Values estimated by a neural network for possibly hypothetical materials (not simulated directly):

When the (010) surface plane of La2Y2GaTe2Se [P2/m] is calculated with ML-r2SCAN+rVV10, the electron work function is 3.14 eV. When the (111) surface plane of BaPt(AsO4)2 [C2/m] (from the bulk band edges) is calculated with ML-HSE06, the ionisation energy is 7.89 eV. We ran ML-r2SCAN+rVV10 on monolayer WSSe (Se side down) on Os(10-10) and found that its unrelaxed work of adhesion is 1.35 J/m2. We ran ML-RPBE on the (10-1) surface plane of La2Sm2Ni6Ge2PdRh [C2/m] and found that its sulfur adsorption energy calculated with the RPBE functional is -2.51 eV.